Surrogate-model predictions for known or invented materials.

Au (100) contact to monolayer antimonene by ML-r2SCAN+rVV10 with HSE06 band edges (remark: this method failed a lab check) -> electron barrier 0.79 eV